ML-r2SCAN+D4 predicts that orthorhombic Te2SeO7 (Pmn21, #31) has a static relative permittivity of 14.6.

ML-r2SCAN+U, with HSE06's ε∞ predicts that monoclinic FePdO3 (Cc, #9) has a static relative permittivity of 20.0.

ML-r2SCAN+U, with HSE06's ε∞ gives orthorhombic Rb2CuTiO4 (Pbcm, #57) a static relative permittivity of 8.1.

ML-r2SCAN+U+rVV10 and HSE06 predicts that tetragonal Cs2NiO2 (I4/mmm, #139) has a static relative permittivity of 7.5.

ML-r2SCAN+U and HSE06 gives hexagonal Cu3MnScHfO6 (P6322, #182) a static relative permittivity of 12.1.

ML-PBE0 gives monoclinic GdBe3Sb2IO7 (Pc, #7) a static relative permittivity of 11.6.

ML-r2SCAN and r2SCAN+rVV10 predicts that Li2S (Pnma) has a static relative permittivity of 12.5.

ML-r2SCAN gives orthorhombic LaCd2Se2Rh (Cmc21, #36) a static relative permittivity of 23.9.

ML-r2SCAN gives Na5Po2F13 (C2/m) a static relative permittivity of 8.6.

ML-r2SCAN gives monoclinic Ti5Cu2Pb3F30 (C2, #5) a static relative permittivity of 17.8.

ML-r2SCAN+U and HSE06 predicts that monoclinic La5V2O12 (C2, #5) has a static relative permittivity of 21.3.

ML-r2SCAN and r2SCAN+rVV10 predicts that Hg3ZrSe2Cl6 (C2/c) has a static relative permittivity of 12.8.

ML-r2SCAN and r2SCAN+rVV10 gives orthorhombic Cs3HI2 (Amm2, #38) a static relative permittivity of 5.74.

ML-r2SCAN+U and HSE06 gives triclinic SrV4SiNiO14 (P-1, #2) a static relative permittivity of 10.7.

ML-r2SCAN and r2SCAN+rVV10 predicts that Pb3In4O12 (P-1) has a static relative permittivity of 19.5.

ML-r2SCAN+U and HSE06 gives tetragonal PbGa2O4 (I41/amd, #141) a static relative permittivity of 21.2.

ML-r2SCAN+U and HSE06 gives rhombohedral NdSc(BO3)2 (R-3, #148) a static relative permittivity of 14.4.

ML-r2SCAN and r2SCAN+rVV10 predicts that SrCa7HfSn7Se17 (P21/c) has a static relative permittivity of 51.0.

ML-r2SCAN gives Ac2Ti3O9 (P-3m1) a static relative permittivity of 164.

ML-r2SCAN+rVV10, with HSE06's ε∞ gives tetragonal Ca4MnPo5 (I-4, #82) a static relative permittivity of 7.9.

ML-r2SCAN+D4 predicts that monoclinic Ba3SnMo4O16 (C2, #5) has a static relative permittivity of 14.2.

ML-r2SCAN0 predicts that SrMo4RhO15 (P-42m) has a static relative permittivity of 9.0.

ML-r2SCANh predicts that orthorhombic TeMo2O9 (Ibam, #72) has a static relative permittivity of 20.0.

ML-HSEsol gives tetragonal ordered Mg0.75Zn0.25Te (I-42m, #121) a static relative permittivity of 7.8.

ML-HSE06 predicts that orthorhombic Y3TaSe7 (C2221, #20) has a static relative permittivity of 23.6.

ML-r2SCAN gives monoclinic CaGe(PO4)2 (C2/c, #15) a static relative permittivity of 8.5.

ML-r2SCAN+U, with HSE06's ε∞ gives rhombohedral TiCrSnRhF13 (R3m, #160) a static relative permittivity of 6.6.

ML-r2SCAN+rVV10 and HSE06 predicts that orthorhombic Rb2CoS2 (Ibam, #72) has a static relative permittivity of 6.9.

ML-r2SCAN+U and HSE06 gives NaFe3S8 (Cc) a static relative permittivity of 15.7.

ML-r2SCAN and r2SCAN+rVV10 predicts that rhombohedral In3AsS6 (R-3, #148) has a static relative permittivity of 24.8.

ML-r2SCAN and r2SCAN+rVV10 gives tetragonal ordered Hg0.5Zn0.5Te (P-4m2, #115) a static relative permittivity of 16.0.

ML-r2SCAN+U and HSE06 gives orthorhombic Al12FeO20 (I222, #23) a static relative permittivity of 10.2.